Values estimated by a neural network for possibly hypothetical materials (not calculations):

With ML-r2SCAN, we obtain for tetragonal Al2Ag2Sr in P4/nmm a sunlight absorbed by an opaque piece of 26.4 %.
Calculations on monoclinic Fe4La3Ge2 in C2/m with ML-r2SCAN yield an interband ε2 (0.75 eV) of 40.1.